Surrogate-model predictions

We ran surrogate r2SCAN+rVV10 on the hexagonal ruthenium(0001)/cubic TaIr3(100) interface and found that its work of separation is 5.89 J/m².

When the monoclinic Ba2Bi2O5(100)/rhombohedral calcium uranate (01-12) interface is calculated with surrogate r2SCAN+rVV10, the work of separation is 0.72 J/m².

When the cubic zirconium nitride (100)/tetragonal Na2HgO2(110) interface is calculated with surrogate r2SCAN+rVV10 (remark: this method failed a lab check: work of separation), the work of separation is 3.03 J/m².

We ran surrogate r2SCAN+rVV10 on the cubic LaPb3(110)/tetragonal strontium hydride chloride (001) interface (remark: this method failed a lab check: work of separation) and found that its work of separation is 0.38 J/m².

When the cubic scandium monosulfide (100)/fcc nickel(100) interface is calculated with surrogate r2SCAN+rVV10, the work of separation is 2.48 J/m².

We ran surrogate r2SCAN+rVV10 on the hexagonal Zr3Al3C5(0001)/MAX-phase Ti2AlN(10-10) interface and found that its work of separation is 1.84 J/m².

When the α-MoGe2(001)/half-Heusler yttrium platinum antimonide (110) interface is calculated with surrogate r2SCAN+rVV10 (remark: this method failed a lab check: work of separation), the work of separation is 2.35 J/m².

We ran surrogate r2SCAN+rVV10 on NiAl(110) on Ca-ended CaSnO3(010) (orthorhombic perovskite structure) (remark: this method failed a lab check: a work of adhesion's change between two substrates) and found that its work of separation is 1.1 J/m².

When the hexagonal PtSn(10-10)/CsCl-type YbPd(110) interface is calculated with surrogate r2SCAN+rVV10, the work of separation is 2.15 J/m².

We ran surrogate r2SCAN+rVV10 on rock salt-type potassium chloride (110) covered by tin(100) (remark: this method failed a lab check: a work of adhesion's change between two substrates) and found that its work of separation is 0.31 J/m².

When the fcc platinum(110)/hexagonal copper scandium oxide (10-10) interface is calculated with surrogate r2SCAN+rVV10 (remark: this method failed a lab check: work of separation), the work of separation is 1.61 J/m².

When the hexagonal rhenium(0001)/C15 ScNi2(100) interface is calculated with surrogate r2SCAN+rVV10, the work of separation is 4.37 J/m².